PdCu on AlGaN2(0001) by ML-DFT-r2SCAN -> γ_int 1.34 J m⁻²
NiAl(110)/1L PtTe2 by ML-r2SCAN+rVV10 with HSE06 band edges (remark: this method failed a lab check) -> electron Schottky barrier 0.86 eV
Cu2ZnSnSe2S2 (C2), Sn vacancy by ML-DFT-HSE06 (remark: further charges may be stable) -> acceptor level (0/−) above Ev 0.65 eV
bilayer of ZrGeTe4 by ML-r2SCAN+rVV10 (remark: this method failed a lab check) -> separation work 0.347 J m⁻²
Mo2PdO6 (Pmna, No. 53), neutral Mo monovacancy, Mo-rich limit by ML-DFT-r2SCAN -> formation enthalpy 6.83 eV
MgSr2CaSi2O8 (P-3m1, No. 164), Li replacing Sr by ML-r2SCAN with HSE06 band edges (remark: further charges may be stable) -> acceptor level (0/−) above Ev 1.39 eV
In3PtY10 (P63/mmc, No. 194) by ML-DFT-r2SCAN -> formation enthalpy -0.52 eV/atom
Li6Cd(SO4)4·2H2O (P-1) by ML-DFT-r2SCAN -> mh 13.5 m_0
P63/mmc PtSb(10-11) on Pmn21 Ag3PS4(010) by ML-r2SCAN+rVV10 with HSE06 band edges (remark: this method failed a lab check) -> electron Schottky barrier 1.29 eV
BiCdSc3Mg4S11 (P212121, No. 19), at T = 300 K by ML-r2SCAN+rVV10 -> isotopically pure lattice thermal conductivity 1.91 W m-1 K-1
PdMgF6 (R-3, No. 148), F monovacancy, optimal growth conditions for forming the defect by ML-r2SCAN with HSE06 band edges (remark: further charges may be stable) -> energy of defect formation with the Fermi level at the gap centre 1.31 eV
amorphous In15Sb6Te70S9 (at.%) by ML-r2SCAN+rVV10 (remark: a learned potential made the glass) -> formation energy per atom -0.10 eV/atom
amorphous Ti13As3Te84 (at.%) by ML-r2SCAN+rVV10 (remark: a learned potential made the glass) -> density ρ 5.47 g/cm^3
Re(0001) on Mg-terminated KMgF3(001) by ML-r2SCAN+rVV10 (remark: this method failed a lab check) -> work of interfacial separation per unit area 0.55 J m⁻²
Pt2Au4Zn (I4/mmm) by ML-DFT-r2SCAN -> estimated electronic band gap 0.00 eV
PdCa2O4 (Pbam, No. 55), Cl replacing O by ML-DD-RSH-CAM (remark: further charges may be stable) -> donor level (+/0) above Ev 1.78 eV
PrOI(001)/Ca2Ge(100), coincidence cell 2 by ML-r2SCAN+rVV10 with HSE06 band edges (remark: 4f levels left out) -> VBO (PrOI relative to Ca2Ge) -3.94 eV
SrCa2O3 (Immm), (011) surface by ML-DFT-r2SCAN -> E_surf 1.05 J m⁻²
Ag2GeSeS2 (Cmc21, No. 36) by ML-r2SCAN+U -> compression modulus 54 GPa
Nb3Mn–a-SiO2 interface by ML-DFT-r2SCAN (remark: a learned potential made the glass) -> unrelaxed work of separation 2.11 J m⁻²
TiAgSbS2(001) surface (Pnma, No. 62) by ML-r2SCAN+rVV10 -> E_surf 0.49 J m⁻²
NaPS2(010) surface (P21/c, No. 14) by ML-r2SCAN+rVV10 -> VBM depth below vacuum 5.35 eV
Sr2As7I(001) surface (P21/m, No. 11) by ML-DFT-r2SCAN -> VBM depth below vacuum 4.81 eV
a-Hf0.9Y0.1O1.67N0.19/4H-SiC interface by ML-r2SCAN with hybrid band edges (remark: a learned potential made the glass; this method failed a lab check) -> conduction-band offset ΔEc (Hf0.9Y0.1O1.67N0.19 relative to 4H-SiC) 0.58 eV